| Formula | Space group | Theory | Visible light transmission (VLT) through a 10 nm film [%] |
|---|---|---|---|
| orthorhombic TiNbGe<sub>4</sub> | #22 | ML-r2SCAN | 16.2 |
| rhombohedral CaPd<sub>2</sub>CuRh<sub>4</sub> | #166 | ML-r2SCAN | 19.3 |
| BaMg3Ag2 | P6/mmm | ML-r2SCAN | 38.1 |
| TaMo2W2Si10 | I4/mmm | ML-r2SCAN | 23.6 |
| monoclinic Sc<sub>3</sub>Ni<sub>4</sub>In<sub>2</sub> | #12 | ML-r2SCAN | 28.0 |
| Mg3Rh4Si | P4/mmm | ML-r2SCAN | 28.6 |
| orthorhombic Cr<sub>2</sub>TiNi<sub>4</sub>Ge<sub>4</sub> | #71 | ML-r2SCAN | 23.2 |
| orthorhombic PdGe<sub>2</sub> | #64 | ML-r2SCAN | 16.5 |
| rhombohedral Ti<sub>3</sub>InCaS<sub>2</sub> | #166 | ML-r2SCAN | 29.6 |
| rhombohedral Dy<sub>4</sub>Y<sub>12</sub>Co<sub>20</sub>NiPt<sub>3</sub> | #160 | ML-r2SCAN | 21.8 |
| tetragonal Ti<sub>2</sub>NbRu<sub>5</sub>Si<sub>2</sub> | #127 | ML-r2SCAN | 12.3 |
| orthorhombic Sr<sub>3</sub>Ti<sub>2</sub>Cu<sub>8</sub>Sn<sub>2</sub>Rh<sub>4</sub> | #47 | ML-r2SCAN | 24.3 |